Task: estimate the ML-DFT-r2SCAN result for the (Mo_Ru + Ru_Mo) defect complex in MoRu3 (No. 187) (charge: 0).
Answer: energy to exchange two nearby atoms -0.3 eV

Q: What does ML-r²SCAN+rVV10 give for amorphous Se-S-Ga-Ge (24 at.% S, 12 at.% Ga and 3 at.% Ge, balance Se) (remark: a learned potential made the glass)?
A: The formation energy is -0.1 eV/atom.

Task: estimate the ML-r²SCAN with HSE06 band edges result for a Na monovacancy (VNa) in Na6Si2O7 (No. 14) (remark: further charges may be stable).
Answer: transition level above valence band (0/-1) 1.6 eV

Task: estimate the ML-DFT-r2SCAN result for V5Ga5Al2 (No. 12).
Answer: plasma frequency 1.8 eV

Q: What does ML-DFT-r2SCAN give for PdPtZn3 (No. 63)?
A: The plasma frequency is 6.3 eV.

Task: estimate the ML-r²SCAN, from the Fermi surface result for Sc3NbB4 (No. 221).
Answer: mean plasma frequency 4.1 eV

Q: What does ML-r²SCAN+U give for Sr2ZrAsO6 (No. 9)?
A: The hole mass is 2.7 m_e.

Task: estimate the ML-r²SCAN with HSE06's shift result for amorphous Sb-Se-Ge (39 at.% Se and 21 at.% Ge, balance Sb) (remark: a learned potential made the glass; this method failed a lab check).
Answer: predicted Tauc gap 0.5 eV

Q: What does ML-r²SCAN+rVV10 give for CsCaScBr6 (No. 118)?
A: The mean electron effective mass is 14 electron masses.

Q: What does ML-HSE06 + spin-orbit coupling give for the CdTe0.6875S0.3125/Al0.8125In0.1875Sb interface on a (110) InP substrate (remark: this method failed a lab check)?
A: The hole barrier from the first layer into the second is -0.7 eV.

Task: estimate the ML-DFT-r2SCAN result for SnSbTe2Cl (No. 62).
Answer: electronic permittivity by r2SCAN 14

Q: What does ML-r²SCAN with HSE06 band edges give for TiAl3 in contact with diamond(001) (remark: this method failed a lab check)?
A: The electron barrier is 4.0 eV.

Task: estimate the ML-DFT-r2SCAN result for ScMgHf2O (P4/mmm).
Answer: predicted band gap 0.0 eV

Q: What does ML-r²SCAN+rVV10 with HSE06 band edges give for cubic ZnS(110)/orthorhombic ZnSiN2(010)?
A: The valence offset (film less substrate) is 0.7 eV.

Task: estimate the ML-DFT-r2SCAN result for Na2Cu2(As2O7)F2 (No. 15).
Answer: bulk modulus 62 GPa

Q: What does ML-r²SCAN+rVV10 give for BaAg2Al5 (No. 71)?
A: The formation energy is -0.2 eV per atom.

Q: What does ML-r²SCAN+rVV10 with HSE06 band edges give for Co(0001) bonded to B2O3(01−11) (trigonal boria structure)?
A: The electron barrier is 3.4 eV.

Task: estimate the ML-r²SCAN with HSE06 band edges result for a substitutional Nb impurity at the Hf site (NbHf) in Hf2ON2 (No. 139) (remark: further charges may be stable).
Answer: transition level above valence band (+1/0) 2.5 eV

Task: estimate the ML-r²SCAN+U result for Ca3MnCuSbO8 (No. 2).
Answer: mean electron effective mass 2.5 electron masses

Task: estimate the ML-r²SCAN with HSE06 band edges result for Sc2Pt in contact with CdTe(110) (remark: this method failed a lab check).
Answer: electron barrier -0.1 eV

Task: estimate the ML model of a learned potential result for amorphous aluminum yttrium silicon lanthanum oxide (Y/(Al+Y+Si+La) = 0.3, Si/(Al+Y+Si+La) = 0.13, La/(Al+Y+Si+La) = 0.11).
Answer: density 4.0 g/cm³

Q: What does ML-DFT-r2SCAN give for the Li2SrThF8(110) surface (No. 82) (from the bulk band edges)?
A: The ionization potential is 9.1 eV.

Task: estimate the ML-r²SCAN+rVV10 result for Ca3GeTe4 (No. 31).
Answer: mean lattice thermal conductivity with one isotope of each element at 300 K by the Boltzmann equation in r2SCAN 1.3 W/(m K)

Q: What does ML-DFT-r2SCAN give for a Co3Mo/a-ZrO2 gate stack (remark: a learned potential made the glass)?
A: The unrelaxed work of separation is 2.3 J/m².